At the ML-r2SCAN+rVV10 with HSE06 band edges level, a film of Ta(110) on B2O3(01−11) shows an E_c − E_F at the interface of 3.28 eV. At the ML-r2SCAN+rVV10 level, a-Ti0.59Al0.41O1.795 (remark: a learned potential made the glass) shows a ΔE_form of -3.26 eV/atom.